Estimates, from a fitted model

For each compound: ML-estimated total thermal conductivity [W/(cm K)]; ML-estimated shear modulus [gigapascals]; ML-estimated volume modulus [GPa]; ML-estimated enthalpy of formation [eV/atom]
Dy3SbO7, 0.0173, 90, 164, -3.29
Zr0.5Sm0.5O1.926, 0.0217, 90, 169, -3.79
Tl3AsTe3, 0.00374, 5.7, 18.0, -0.22
SbPS, 0.0274, 15, 24.1, -0.19
KSbCo, 0.0439, 13, 25.1, -0.24
Tm4BrCl3O4, 0.0377, 29, 50, -3.42
KLuCdCuS4, 0.0125, 23, 47.9, -1.33
PtHfO, 0.112, 90, 239, -2.06